At the ML-r²SCAN level, the (001) surface of Pt8Si4Ge (I4/mmm) shows a work function of 4.88 eV. At the ML-r2SCAN on a learned potential's paths level, Zn vacancy diffusion in monoclinic ZnWO4 (ion charge: 2, path: the easiest) shows a migration energy ΔE_m of 1.31 eV. At the ML-r2SCAN+D3 level, amorphous Ge38Sb6Te56 (remark: a learned potential made the glass) shows an energy of formation of 0.04 eV atom⁻¹. At the ML-r²SCAN level, a neutral Ge vacancy in Sr3NdGe3O10 (P4/mmm) (Ge-rich conditions) shows an E_form of -0.17 eV. At the ML-r²SCAN level, the (1 1 -1) surface plane of Sm5Al8In5Ni12 (C2/m) shows an adsorption energy E_ads of N at the r2SCAN level of -1.30 eV. At the ML-r2SCAN+U level, CaYNiTaO6 (P21) shows a heat of formation of -3.14 eV atom⁻¹. According to an ML model of a dielectric-dependent hybrid + SOC, PbSn0.5Ti0.5O3/KTa0.5Nb0.5O3 on K0.5Na0.5TaO3(001) (remark: this method failed a lab check) has a valence band offset ΔE_v (positive if lower in KTa0.5Nb0.5O3) of 0.88 eV. At the ML-r2SCAN on a learned potential's paths level, Si vacancy diffusion in Mo2RhSi2 (Immm) (path: the easiest) shows a migration energy ΔE_m of 1.05 eV. At the ML model of a dielectric-dependent hybrid + SOC level, the LaLuO3–Ba0.5Ca0.5Hf0.25Ti0.75O3 heterointerface, pseudomorphic on Ba0.5Pb0.5TiO3(001) (remark: this method failed a lab check) shows a valence band offset ΔE_v (positive if lower in Ba0.5Ca0.5Hf0.25Ti0.75O3) of 0.47 eV. At the ML-r2SCAN+rVV10 with HSE06 band edges level, a NaTl-type LiGa (110) contact to trirutile MgTa2O6 (100) (remark: this method failed a lab check) shows an n-SBH of 0.41 eV. According to ML-r²SCAN, Ca3In2Ga2P5N (P-4m2) (temperature: 300) has a Tr(κ_L)/3 of the isotopically pure material at 300 K (BTE, r2SCAN functional) of 3.3 W/m-K. According to ML-HSE, W on Ta's site in Ta2Pd3Se8 (Pbam) (remark: further charges may be stable) has a (0/+1) defect level above the top of the valence band of 0.97 eV.